These calculated values have been blurred a little, so none is exact.

Evaluating the association energy (positive if bound) for neutral pair from neutral constituents for a vacancy–lithium defect pair (V(O)–Li(Zn)) in InGaZnO₄ (P2/m, ordered alloy structure) with approximate DFT-HSE06 gives about 2.1 eV.
We consider a gallium–carbon defect pair (Ga(Si)–C(Si)) in low quartz (SiO₂), for which the approximate DFT-HSE06 association energy (positive if bound) for neutral pair from neutral constituents is 1.9 eV.
Turning to a zinc divacancy (V(Zn)–V(Zn)) in zinc-blende ZnS (remark: v_Zn–v_Zn(0) can rearrange into a lower defect; v_Zn–v_Zn can rearrange into a lower defect), the approximate DFT-HSE06 association energy (positive if bound) for neutral pair from neutral constituents amounts to 1.08 eV.
Here the association energy (positive if bound) for neutral pair from neutral constituents for a hydrogen–tin defect pair (Hᵢ–Sn(C)) in C (Fd-3m) is given by approximate DFT-HSE06 as -0.7 eV.
The value we adopt for the approximate DFT-HSE06 association energy (positive if bound) for neutral pair from neutral constituents of a lithium–calcium defect pair (Liᵢ–Ca(Ga)) in GaN is about 3.40 eV.
We report the approximate DFT-HSE06 association energy (positive if bound) for neutral pair from neutral constituents for a lithium–lithium defect pair (Li(Be)–Li(Be)) in wurtzite BeO as 0.12 eV.
Modelling an oxygen–gallium defect pair (O(C)–Ga(Si)) in 4H-SiC (P6₃mc) with approximate DFT-HSE06, one finds that the association energy (positive if bound) for neutral pair from neutral constituents is 3.1 eV.
With exchange and correlation described by approximate DFT-HSE06, the association energy (positive if bound) for neutral pair from neutral constituents for a vacancy–strontium defect pair (V(O)–Sr(Hf)) in m-HfO₂ (remark: the host may rearrange around Sr_Hf(0)) is about 7.1 eV.
With exchange and correlation described by approximate DFT-HSE06, the association energy (positive if bound) for neutral pair from neutral constituents for C on N's site next to P on Si's site in Si2N2O (Cmc21) is about 4.34 eV.
Next is a hydrogen–vacancy defect pair (Hᵢ–V(O)) in sinoite (Si₂N₂O) (remark: the atom fills the vacancy), where approximate DFT-HSE06 puts the association energy (positive if bound) for neutral pair from neutral constituents at about 1.44 eV.
Based on approximate DFT-HSE06, the association energy (positive if bound) for neutral pair from neutral constituents for a niobium–carbon defect pair (Nb(Zr)–C(O)) in monoclinic ZrO₂ is estimated at 1.8 eV.
Approximate DFT-HSE06 | Cl on S's site next to Re on W's site in 2H-WS2 (P63/mmc) (remark: the donor level of Re_W is probably too deep) | association energy (positive if bound) for neutral pair from neutral constituents | 0.87 eV
If you need the association energy (positive if bound) for neutral pair from neutral constituents for a tin–nitrogen defect pair (Sn(In)–N(O)) in InGaZnO₄ (P2/m, ordered alloy structure), approximate DFT-HSE06 gives 1.2 eV.
With approximate DFT-HSE06, the association energy (positive if bound) for neutral pair from neutral constituents for a phosphorus–nitrogen defect pair (P(Si)–N(C)) in 4H-SiC (P6₃mc) is 0.91 eV.
Within the approximate DFT-HSE06 approximation, the association energy (positive if bound) for neutral pair from neutral constituents for an indium–carbon defect pair (In(Ga)–C(N)) in GaN takes the value 0.18 eV.
Checked the approximate DFT-HSE06 association energy (positive if bound) for neutral pair from neutral constituents for a boron-vacancy complex (V(Ge)–B(Ge)) in Ge and got about 0.2 eV.
The short answer is that the approximate DFT-HSE06 association energy (positive if bound) for neutral pair from neutral constituents for a nitrogen–arsenic defect pair (N(As)–As(Ga)) in GaAs is 0.54 eV.
In this work, the association energy (positive if bound) for neutral pair from neutral constituents for a sulfur–gallium defect pair (S(Ge)–Ga(Ge)) in Ge at the approximate DFT-HSE06 level is 1.04 eV.
